monolayer SnS2 on ZrSiS
functional: ML-r²SCAN+rVV10
rigid work of separation: 0.2 J/m^2

MnNiCoCs (P21/m)
functional: ML-r²SCAN
predicted energy gap: 0.0 eV